Output of a DFT surrogate for real and hypothetical materials:

RbCu(NO2)3 (R3) was studied in ML-r2SCAN meta-GGA, where its highest transverse thin-film piezoelectric coefficient e_31,f equals 0.143 C/m2.
chromium monogermanide (CrGe) (P2_13) was studied in ML-r2SCAN meta-GGA, where its product of resistivity and mean free path equals 31.8 ×10⁻¹⁶ Ω m².
Within ML-r2SCAN meta-GGA, Ca4La2O (I4/mmm) is found to have an atomization energy per atom of 3.51 eV atom⁻¹.
Within ML-r2SCAN meta-GGA, Ra8Cu4Se3SO8 (P4/mmm) (at 300 K) is found to have a median group velocity of heat-carrying phonons of 1.79 km/s.